monoclinic Cu₅Y₃Te₁₀P [No. 12] | ML-r2SCAN+rVV10 | figure of merit ρλ along the optimal transport axis 23.8 ×10⁻¹⁶ Ω m²
monoclinic AgRb₄ICl₂ [No. 10] | ML-r2SCAN+rVV10 | estimated band gap including spin-orbit coupling 2.37 eV
tetragonal GaZn₂Pd₄Ag [No. 123] | ML-r2SCAN | reflectivity (650 nm) 62.5 %
tetragonal Na₂TeSiO₆ [No. 84] | ML-r2SCAN | ionic dielectric constant 5.3
Zn2SnGeN4 [Pmn21], C on N's site | ML-r2SCAN, against HSE06's band edges | energy separation between the deepest defect level and the nearest band edge 0.72 eV
monoclinic Ba₃Se₂Br₂ [No. 12] | ML-r2SCAN+rVV10 shifted to the HSE06 gap | birefringence value (Δn) at λ = 589 nm 0.047
ScMoO [P21/m] | ML-r2SCAN | E_coh 6.24 eV per atom
triclinic Cu₃NbSc₂Y₄As₂Se₉ [No. 2] | ML-r2SCAN | estimated smallest direct gap 0.39 eV